Q: What does ML-DFT-r2SCAN give for a (0 0 1)-oriented TbSiO3F surface (space group C2/m, no. 12)?
A: The surface energy is 0.9 J/m2.

Q: What does ML-DFT-r2SCAN give for a (1 1 0)-oriented BaFeS2 surface (space group Cmcm, no. 63)?
A: The surface energy is 0.5 J/m2.